formula, theory, remark, static relative permittivity εr
melt-quenched amorphous Zr0.58Hf0.25La0.17O1.92, ML-DFT (r2SCAN), a learned potential made the glass, 23
melt-quenched amorphous Ti0.63Ga0.25In0.12O1.81, ML-DFT (r2SCAN), a learned potential made the glass, 23
melt-quenched amorphous Te0.46C0.37H0.17 (density 1.914 g/cm³), ML-DFT (r2SCAN), a learned potential made the glass, 16
amorphous In78P22 oxide, ML-DFT (r2SCAN), a learned potential made the glass, 14
"melt-quenched amorphous lanthanum silicon oxynitride (Si/(La+Si) = 0.18, N/(N+O) = 0.1)", ML-DFT (r2SCAN), a learned potential made the glass, 24
amorphous Si72Al28 oxynitride with 50% N, ML-DFT (r2SCAN), a learned potential made the glass, 7.4
amorphous Ni56Ba44 oxide, ML-DFT (r2SCAN), a learned potential made the glass, 14
amorphous B64Co18Mo18 oxide, ML-DFT (r2SCAN), a learned potential made the glass, 6.5
amorphous La67Hf33 oxide, ML-DFT (r2SCAN), a learned potential made the glass, 24
amorphous Hf74Nb26 oxide, ML-DFT (r2SCAN), a learned potential made the glass, 20
melt-quenched amorphous Zn0.69Al0.31O1.15, ML-DFT (r2SCAN), a learned potential made the glass, 11
melt-quenched amorphous In0.49Sn0.26Si0.25O1.75, ML-DFT (r2SCAN), a learned potential made the glass, 12
melt-quenched amorphous Al0.49Ge0.28Te0.23, ML-DFT (r2SCAN), a learned potential made the glass, 16
amorphous Y64Ni15Hf11Zr10 oxide, ML-DFT (r2SCAN), a learned potential made the glass, 19
melt-quenched amorphous Sn0.46Zn0.21Si0.18In0.15O1.72, ML-DFT (r2SCAN), a learned potential made the glass, 13
melt-quenched amorphous Ga0.66Ge0.18Se0.09Sb0.07, ML-DFT (r2SCAN), a learned potential made the glass, 22
melt-quenched amorphous Nb0.62Ga0.25Ba0.13O2.06, ML-DFT (r2SCAN), a learned potential made the glass, 17
melt-quenched amorphous Te0.37Ge0.28S0.24P0.11, ML-DFT (r2SCAN), a learned potential made the glass, 17
amorphous Cu38Bi34Ge28 oxide, ML-DFT (r2SCAN), a learned potential made the glass, 16
melt-quenched amorphous Zn0.42Zr0.31Si0.27O1.58, ML-DFT (r2SCAN), a learned potential made the glass, 13
amorphous Si69Ba17B8Al6 oxynitride with 46% N, ML-DFT (r2SCAN), a learned potential made the glass, 8
melt-quenched amorphous Ta0.79Ba0.21O2.19, ML-DFT (r2SCAN), a learned potential made the glass, 17
"amorphous TeO2–La2O3 (94.7 mol% TeO2, 5.3 mol% La2O3)", ML-DFT (r2SCAN), a learned potential made the glass, 22
amorphous Zn50Si23Sn14Ag13 oxide, ML-DFT (r2SCAN), a learned potential made the glass, 11
melt-quenched amorphous Si8NH (density 2.191 g/cm³), ML-DFT (r2SCAN), a learned potential made the glass, 15
amorphous B58Ge11Te31, ML-DFT (r2SCAN), a learned potential made the glass, 16
melt-quenched amorphous Ti0.78Lu0.22O1.89, ML-DFT (r2SCAN), a learned potential made the glass, 26
melt-quenched amorphous Nb0.54Al0.46O2.04, ML-DFT (r2SCAN), a learned potential made the glass, 15
amorphous Se18Hf13Si9Te60, ML-DFT (r2SCAN), a learned potential made the glass, 18
melt-quenched amorphous S0.54As0.3Te0.16, ML-DFT (r2SCAN), a learned potential made the glass, 12
melt-quenched amorphous In0.8Te0.12As0.08, ML-DFT (r2SCAN), a learned potential made the glass, 28
melt-quenched amorphous Te0.45Sb0.31Ge0.24, ML-DFT (r2SCAN), a learned potential made the glass, 41